Calculated results with some random noise added

Compound & Symmetry & Case & Theory & Remark & Result \\
\hline
polar orthorhombic HfO2 & - & Mg at a site normally held by Hf paired with the O monovacancy at nearest-neighbour distance & approximate HSE06 & the host may rearrange around Mg_Hf–v_O(+2) & ε(+2/0) above the valence band maximum 1.13 eV \\
zinc-blende GaAs & - & Ga on As's site next to N on As's site & approximate HSE06 & at or just beyond a band edge in HSE06 & ε(+2/+1) referenced to the valence band edge 0.48 eV \\
HfZrO4 & Pc & Si on Hf's site next to interstitial O, an ordered alloy & approximate HSE06 & some electrons of Si_Hf–O_i(-4) may be the host's own; Si_Hf–O_i(-4) may not be converged & position of the -2/-4 level above the VBM 5.19 eV \\
α-Al2O3 & - & Mg_Al-Ti_Al complex & approximate HSE06 & - & transition level above valence band (+1/0) 0.66 eV \\
cubic Y2O3 & - & Al on Y's site next to N on O's site & approximate HSE06 & - & transition level above valence band (0/-1) 2.77 eV \\
α-quartz SiO2 & - & vacancy of O next to a vacancy of Si & approximate HSE06 & v_O–v_Si(-2) may not be converged & ε(-1/-2) referenced to the valence band edge 4.35 eV \\
rhombohedral LaAlO3 & - & Hf occupying one Al site in the first coordination shell of the Sr_La substitutional defect & approximate HSE06 & - & position of the +2/+1 level above the VBM 0.12 eV \\